According to ML-r²SCAN+U and HSE06, LiMnFeAgO$_{4}$ (No. 19) has a high-frequency dielectric constant of 5.24. At the ML-r²SCAN level, the (100) surface of Ti6CoGa (Pm-3) shows a specific surface energy of 1.94 J m-2.